Estimates, from a fitted model

Columns: ML-estimated static dielectric constant ε(0); ML-estimated formation enthalpy [eV/at.]; ML-estimated thermal conductivity [W/(m K)]
Na3Zn4As3H12S19 | 7.3 -0.48 1.1
AgBMoWO8 | 13 -1.93 1.4
Al2HgF7 | 6.9 -3.28 2.6
RbRuBO4 | 7.5 -1.91 3.3
PbSn0.6Ti0.4O3 | 690 -1.97 2.3
Er2Mo2S2O13 (P-1) | 10 -2.31 1.8
Ba2In0.8Sc0.2TaCe0.018O6.036 | 29 -3.14 3.3
NaHoSnO4 | 13 -2.71 3.1
MgPd2F6 | 5.2 -2.35 4.9
TlDyNb2O7 | 45 -2.90 1.2
FeCN | 13 0.12 17
PbTi0.35Sn0.65O3 | 524 -1.93 2.1
Zn2Ge0.9Pd0.1O4 | 7.8 -1.86 5.0
Sr5As3NbO15 | 11 -2.67 1.5
FeAl2Te4 | 12 -0.49 2.2
Al0.95Ga0.05N | 9 -1.60 43
Ba1.92Y0.04La0.016Fe0.024MgGe2O7 | 9 -2.71 2.0
Sr2B5BrO9 | 7.6 -2.87 2.4
Ca0.89Sr0.11MnO3 | 39 -2.58 2.9
HoV3Sb2O12 | 15 -2.44 2.6
Ba6Y7Nb3O24 | 26 -3.51 1.4
Ce6Mg9Cu3Se5S19 | 14 -1.64 1.3
EuSr3O4 | 17 -3.13 3.1
Ge3Au2O9 | 7.2 -1.15 9
CaBiO3 | 25 -2.05 1.9
LiMgAsO4 | 7.6 -2.30 4.1
Na0.2Tl0.8P2O5 | 10 -2.17 1.4
Yb3Nb3Si2O16 | 18 -3.35 3.3
LuGaO3 | 12 -3.11 10
Bi2.4Er0.6S3O2 | 100 -1.20 1.1
Nd2SiNiO6 | 17 -3.15 3.2
CdMn4TeSi2Se8 | 12 -0.68 1.1